* a-W0.7Y0.3: ML-r²SCAN (remark: a learned potential made the glass; the modulus is about 15% above a fully relaxed glass's) E 100 GPa
* Zr2Si2O7 [#4]: ML-r²SCAN incompressibility 146 GPa